# Approximate values from a learned model for real and hypothetical materials (not first-principles results)

ML-r2SCAN gives orthorhombic NaZr₃N [Cmcm] a plasma frequency of 2.69 eV.
ML-r2SCAN gives tetragonal Cu₄YP₃ [P4/mmm] a plasma frequency of 3.68 eV.
ML-r2SCAN gives triclinic Sn₄IrPd₃La₂ [P1] a plasma frequency of 3.80 eV.
ML-r2SCAN gives Er6Mg23Ge [Fm-3m] a plasma frequency of 2.41 eV.
ML-r2SCAN gives orthorhombic Ir₅Ga₂Zn₃Y₅ [Imma] a plasma frequency of 3.03 eV.
ML-r²SCAN+U predicts that tetragonal Cu₄Sr₁₂NO₇ [P4̄2m] has a plasma frequency of 1.94 eV.
ML-r2SCAN predicts that orthorhombic Ni₂Fe [Pnma] has a plasma frequency of 5.92 eV.
ML-r²SCAN+rVV10 predicts that rhombohedral CuNiBa₂ [R3m] has a plasma frequency of 2.87 eV.
ML-r2SCAN predicts that monoclinic Sn₃TlLi₆ [P2₁/m] has a plasma frequency of 3.18 eV.
ML-r2SCAN predicts that tetragonal Pd₂Li₅As [P4/mmm] has a plasma frequency of 4.63 eV.
ML-r2SCAN predicts that tetragonal SnAgYSb [P4/nmm] has a plasma frequency of 4.77 eV.
ML-r2SCAN gives tetragonal Ta₂La₃As₂N₄ [I4/mmm] a plasma frequency of 2.38 eV.
ML-r2SCAN gives MgSi2 [P63/mmc] a plasma frequency of 5.42 eV.
ML-r2SCAN gives tetragonal Y₄P₃Se [I4/mmm] a plasma frequency of 3.86 eV.
ML-r2SCAN predicts that orthorhombic Ga₁₆InZn₇Al₁₆ [Ibam] has a plasma frequency of 5.59 eV.
ML-r2SCAN gives tetragonal Cr₂ScYSi₂ [P4mm] a plasma frequency of 2.16 eV.